{"compound": "Zr2Ni2PbTe", "space_group": "P-4m2", "system": "temperature: 300", "method": "ML-r²SCAN+rVV10", "mean κ_lat at 300 K with no phonon–isotope scattering (r2SCAN phonon BTE) [W/m-K]": 12.0}
{"compound": "silicon magnesium oxynitride glass (Mg/(Si+Mg) = 0.13, N/(N+O) = 0.32)", "method": "an ML model of a learned potential", "specific mass [g/cm^3]": 2.60}
{"compound": "Bi(0001)–α-cristobalite-type SiO₂(001) interface", "method": "ML-r²SCAN+rVV10 with HSE06 band edges", "Schottky barrier to the conduction band [eV]": 3.04}
{"compound": "NiZr", "space_group": "No. 166", "system": "(0001) slab", "method": "ML-DFT-r2SCAN", "work function Φ [eV]": 3.65}
{"compound": "Mo in the Al matrix (T = 700 K)", "method": "ML-DFT-r2SCAN", "Gibbs free energy of grain boundary segregation [eV]": -0.34}
{"compound": "Ba3Ga2WO9", "space_group": "P-3m1", "method": "ML-DFT-r2SCAN", "ε_∞": 4.65}
{"compound": "Nb₄O₅(100) (P4₂/nmc)/CaMg₂As₂(0001) (P3̄m1) interface", "method": "ML-r²SCAN+rVV10 with HSE06 band edges", "remark": "this method failed a lab check", "Schottky barrier to the conduction band [eV]": 0.71}
{"compound": "Li₂GaAlS₄", "space_group": "No. 82", "system": "(101) slab", "method": "ML-r²SCAN+rVV10", "E_surf [J m⁻²]": 0.76}
{"compound": "AlAs₀.₆₂₅Sb₀.₃₇₅/AlAs₀.₃₇₅P₀.₆₂₅ heterojunction, (001) orientation, at the in-plane lattice constant of GaAs", "method": "ML-HSE06 with spin–orbit coupling", "remark": "this method failed a lab check", "conduction band offset E_c(AlAs₀.₃₇₅P₀.₆₂₅) − E_c(AlAs₀.₆₂₅Sb₀.₃₇₅) [eV]": -0.24}
{"compound": "Si₂WO₆", "space_group": "No. 162", "method": "ML-r²SCAN+U", "estimated VBM–CBM gap [eV]": 1.82}
{"compound": "BaRh6Sb4", "space_group": "P-6m2", "system": "(0001) surface", "method": "ML-DFT-r2SCAN", "E_surf [J m⁻²]": 1.19}
{"compound": "Rh(111)–NaTaO₃(120) interface", "method": "ML-r²SCAN+rVV10 with HSE06 band edges", "Schottky barrier to the conduction band [eV]": 0.72}
{"compound": "MgOsB₄", "space_group": "No. 55", "method": "ML-DFT-r2SCAN", "plasma frequency [eV]": 2.73}
{"compound": "La₄Ag₂C", "space_group": "No. 12", "system": "(100) slab", "method": "ML-DFT-r2SCAN", "work function Φ [eV]": 2.76}
{"compound": "B8H18N12", "space_group": "P-1", "method": "ML-DFT-HSE06", "estimated VBM–CBM gap [eV]": 5.60}
{"compound": "Rb₄SSe", "space_group": "No. 123", "method": "ML-r²SCAN+rVV10", "m_e* [m_0]": 0.37}
{"compound": "BaLa₂Zn₁₀Ga₆Co₄", "space_group": "No. 47", "method": "ML-DFT-r2SCAN", "ΔH_f [eV/atom]": -0.29}
{"compound": "Si₀.₉Y₀.₁O₁.₁₉N₀.₅₁/1L WSe₂ gate stack", "method": "ML-r²SCAN with hybrid band edges", "remark": "a learned potential made the glass; this method failed a lab check", "conduction band offset (Si₀.₉Y₀.₁O₁.₁₉N₀.₅₁ minus WSe₂) [eV]": 1.85}
{"compound": "HfMnB", "space_group": "No. 62", "method": "ML-DFT-r2SCAN", "estimated VBM–CBM gap [eV]": 0.00}
{"compound": "non-crystalline Ni₀.₇₈Co₀.₂₂", "method": "ML-DFT-r2SCAN", "remark": "a learned potential made the glass; the modulus is about 15% above a fully relaxed glass's", "modulus of elasticity [GPa]": 136}
{"compound": "Ba4FeAgIrO8", "space_group": "C2/c", "method": "ML-DFT-HSE06", "estimated VBM–CBM gap [eV]": 1.68}
{"compound": "lutetium chloride (LuCl₃)", "space_group": "No. 182", "method": "ML-DFT-r2SCAN", "ε_∞ (r2SCAN)": 2.89}
{"compound": "CsTb₃MnGaRhS₉", "space_group": "No. 2", "method": "ML-DFT-r2SCAN", "m_e* [m_0]": 4.3}
{"compound": "barium hexafluorostannate (BaSnF₆)", "space_group": "No. 148", "system": "neutral vacant Sn site (Va_Sn), Sn-rich conditions", "method": "ML-DFT-r2SCAN", "formation enthalpy [eV]": 15.02}
{"compound": "BiScO₃/Ba₀.₅Ca₀.₅Zr₀.₂₅Hf₀.₇₅O₃ heterojunction, (001) orientation, at the in-plane lattice constant of PbSn₀.₅Ti₀.₅O₃", "method": "an ML model of a dielectric-dependent hybrid with spin–orbit coupling", "remark": "this method failed a lab check", "valence band offset E_v(BiScO₃) − E_v(Ba₀.₅Ca₀.₅Zr₀.₂₅Hf₀.₇₅O₃) [eV]": 1.30}
{"compound": "Al₀.₅₉Ge₀.₃₁B₀.₁O₁.₆₅₅ glass", "method": "ML-r²SCAN with HSE06's shift", "remark": "a learned potential made the glass; this method failed a lab check", "estimated Tauc optical gap [eV]": 4.79}
{"compound": "Ag₂HgSnTe₂S₂", "space_group": "No. 5", "system": "neutral vacant Ag site (Va_Ag), Ag-rich conditions", "method": "ML-r²SCAN+rVV10", "formation enthalpy [eV]": 0.48}
{"compound": "CaDy₇Ag₈Te₂₄", "space_group": "No. 146", "method": "ML-r²SCAN+rVV10", "shear modulus of elasticity [GPa]": 15.2}
{"compound": "Zn₅Te₄S", "space_group": "No. 160", "method": "ML-DFT-r2SCAN", "mean linear CTE at 300 K [10⁻⁶/K]": 8.8}
{"compound": "F₇Ag₃", "space_group": "No. 186", "method": "ML-DFT-r2SCAN", "ρ(300 K) [uOhm cm]": 72}
{"compound": "Zr₃Fe₂Mo", "space_group": "No. 12", "system": "(301̄) slab", "method": "ML-DFT-r2SCAN", "work function Φ [eV]": 3.75}
{"compound": "BaSrCoN2", "space_group": "C2/m", "method": "ML-DFT-r2SCAN", "bulk modulus K [GPa]": 54}